{"compound": "RbTmS2(10-14)/TeO2(100) heterojunction", "method": "ML-r²SCAN+rVV10 with HSE06 band edges", "remark": "4f levels left out", "valence-band edge of RbTmS2 above that of TeO2 [eV]": 1.39}
{"compound": "GaSe(0001) [P63/mmc]/La2Hf2O7(110) heterojunction", "method": "ML-r²SCAN+rVV10 with HSE06 band edges", "valence-band edge of GaSe above that of La2Hf2O7 [eV]": 1.12}
{"compound": "P-43m Cu3VSe4(110) on P-4m2 AlInAs2(112) [zincblende (110)]", "method": "ML-r²SCAN+rVV10 with HSE06 band edges", "valence-band edge of Cu3VSe4 above that of AlInAs2 [eV]": -0.05}
{"compound": "P63/mmc BaAgP(10-10) on P21/c TaON(100)", "method": "ML-r²SCAN+rVV10 with HSE06 band edges", "valence-band edge of BaAgP above that of TaON [eV]": 2.95}
{"compound": "TeO3(10-11)/In2O3(100) heterojunction", "method": "ML-r²SCAN+rVV10 with HSE06 band edges", "valence-band edge of TeO3 above that of In2O3 [eV]": -0.98}
{"compound": "Na2Se(111)/Ca2SnO4(010) heterojunction", "method": "ML-r²SCAN+rVV10 with HSE06 band edges", "valence-band edge of Na2Se above that of Ca2SnO4 [eV]": 1.20}
{"compound": "trigonal GeO2(10-10)/Cu2O(111) heterojunction", "method": "ML-r²SCAN+rVV10 with HSE06 band edges", "valence-band edge of GeO2 above that of Cu2O [eV]": -2.94}
{"compound": "KZnF3(110)/Si(111) heterojunction, coincidence cell 2", "method": "ML-r²SCAN+rVV10 with HSE06 band edges", "valence-band edge of KZnF3 above that of Si [eV]": -4.20}
{"compound": "trigonal GeO2(10-11)/InAs(110) heterojunction", "method": "ML-r²SCAN+rVV10 with HSE06 band edges", "valence-band edge of GeO2 above that of InAs [eV]": -3.42}
{"compound": "AgAlS2(103)/InP(110) heterojunction, coincidence cell 3", "method": "ML-r²SCAN+rVV10 with HSE06 band edges", "valence-band edge of AgAlS2 above that of InP [eV]": -0.78}
{"compound": "BaMg2Sb2(10-11)/HfGeO4(103) heterojunction", "method": "ML-r²SCAN+rVV10 with HSE06 band edges", "valence-band edge of BaMg2Sb2 above that of HfGeO4 [eV]": 3.29}
{"compound": "Pnma Sr2Si(100) on Pm-3m CsBr(110), fit 2", "method": "ML-r²SCAN+rVV10 with HSE06 band edges", "valence-band edge of Sr2Si above that of CsBr [eV]": 4.20}
{"compound": "cubic CdS(111)A/Ca2Si(100) heterojunction", "method": "ML-r²SCAN+rVV10 with HSE06 band edges", "valence-band edge of CdS above that of Ca2Si [eV]": -1.89}
{"compound": "KAs(001)/Hf2N2S(0001) heterojunction", "method": "ML-r²SCAN+rVV10 with HSE06 band edges", "valence-band edge of KAs above that of Hf2N2S [eV]": 1.72}
{"compound": "F-43m ZnS(110) on R-3m KDyTe2(10-14)", "method": "ML-r²SCAN+rVV10 with HSE06 band edges", "remark": "4f levels left out", "valence-band edge of ZnS above that of KDyTe2 [eV]": -1.42}
{"compound": "SrMg2Bi2(10-11)/InGaAs2(100) [zincblende (110)] heterojunction", "method": "ML-r²SCAN+rVV10 with HSE06 band edges", "valence-band edge of SrMg2Bi2 above that of InGaAs2 [eV]": 0.65}
{"compound": "Fm-3m Mg2Sn(110) on P4/ncc Sr3SiO5(110)", "method": "ML-r²SCAN+rVV10 with HSE06 band edges", "valence-band edge of Mg2Sn above that of Sr3SiO5 [eV]": 3.29}
{"compound": "Sr3P4(100)/SrPo(100) heterojunction", "method": "ML-r²SCAN+rVV10 with HSE06 band edges", "valence-band edge of Sr3P4 above that of SrPo [eV]": -0.15}
{"compound": "I-42d CuInS2(101) on P-1 HfZrO4(001) [baddeleyite (001)], fit 2", "method": "ML-r²SCAN+rVV10 with HSE06 band edges", "valence-band edge of CuInS2 above that of HfZrO4 [eV]": 2.80}
{"compound": "CuAlS2(110)/In2Si2O7(010) heterojunction", "method": "ML-r²SCAN+rVV10 with HSE06 band edges", "valence-band edge of CuAlS2 above that of In2Si2O7 [eV]": 2.76}
{"compound": "monoclinic HfO2(111)/SiC(100) [F-43m] heterojunction, coincidence cell 2", "method": "ML-r²SCAN+rVV10 with HSE06 band edges", "valence-band edge of HfO2 above that of SiC [eV]": -2.52}
{"compound": "BiO2(100)/AlSb(110) heterojunction", "method": "ML-r²SCAN+rVV10 with HSE06 band edges", "valence-band edge of BiO2 above that of AlSb [eV]": -1.56}
{"compound": "R3m InGaZnO4(11-20) on F-43m GaP(110)", "method": "ML-r²SCAN+rVV10 with HSE06 band edges", "valence-band edge of InGaZnO4 above that of GaP [eV]": -2.11}
{"compound": "tetragonal HfO2(101)/Ge2Sb2Te5(0001) heterojunction", "method": "ML-r²SCAN+rVV10 with HSE06 band edges", "valence-band edge of HfO2 above that of Ge2Sb2Te5 [eV]": -3.36}